Estimated by a model fitted to DFT

When orthorhombic platinum dioxide (100) with a cubic PaIr$_{3}$(110) overlayer is calculated with estimated r²SCAN+rVV10 (remark: this method failed a lab check: work of separation), the work of separation is 4.55 J/m².
When P63/mmc MnTe(10-12) on F-43m ZnS(110) is calculated with estimated r²SCAN+rVV10, the work of separation is 0.39 J/m².